Si–Ti–O glass (21 at.% Si, 12.3 at.% Ti and 66.7 at.% O) by ML-r²SCAN (remark: a learned potential made the glass) -> formation energy -2.9 eV per atom